Output of a DFT surrogate for real and hypothetical materials:

an ML model of the study of a defect (r2SCAN+rVV10, against HSE06's band edges, with one trapped carrier's self-interaction removed) run on Mg₂TeSe (space group R3m), F_Se defect (remark: further charges may be stable) finished: defect's formation energy in mid-gap, under the growth that favours it = 1.2 eV
ML-DFT-r2SCAN run on Lu₂MgSnO₆ (space group P2₁/c), (102̄) surface plane, from the bulk band edges finished: ionization energy = 6.3 eV
ML-DFT-r2SCAN run on Pd₅Au₅Al₂ (space group C2/m) finished: plasma frequency = 5.6 eV
ML-DFT-r2SCAN run on a-Si₀.₉₁Ta₀.₀₉O₁.₅₉₁N₀.₃₀₃ (remark: a learned potential made the glass) finished: formation energy = -2.5 eV/atom
ML-r2SCAN+rVV10 run on Tl₁₆Hg₇OsTe₁₆ (space group P1) finished: energy of formation = -0.2 eV/atom
ML-r2SCAN+rVV10 run on rhombohedral MgTiO₃(011̄2) on hexagonal BaAl₂O₄(0001) (remark: this method failed a lab check) finished: work of separation = 2.3 J/m²
ML-DFT-r2SCAN run on HfTi₂C₃ (space group P2₁/c) finished: mean linear thermal expansion at 300 K = 6 ppm/K
ML-r2SCAN+rVV10 with HSE06 band edges run on 1L WS₂/In(101) interface (remark: this method failed a lab check) finished: electron barrier = 0.3 eV
ML-DFT-r2SCAN run on Ni₄₆Mo₂₅B₂₉ amorphous alloy (at.%) (remark: a learned potential made the glass) finished: density = 8.6 g/cm³
ML-DFT-r2SCAN run on Sc₃Ni₆Pb₅ (space group Immm), (010) surface plane finished: work function = 4.0 eV
ML-DFT-r2SCAN run on CaLa₂PdPt₂Ag₃ (space group Amm2) finished: bulk modulus = 86 GPa
ML-DFT-r2SCAN run on Li₂Ti₂VN₅ (space group P3̄m1) finished: estimated band gap = 0.1 eV
ML-DFT-r2SCAN run on CsRb₂MnH₅ (space group I4/mcm) finished: estimated band gap = 2.7 eV
ML-DD-r2SCANH with spin-orbit coupling run on HgZn3S4 (space group P-43m) finished: estimated band gap = 2.7 eV
ML-r2SCANh run on GdBi17Sc6O36 (space group P1) finished: estimated band gap = 3.5 eV
ML-r2SCAN+U run on NaGdTi2O6 (space group Pmc21) (remark: without LO-TO splitting) finished: top optical phonon = 829 cm-1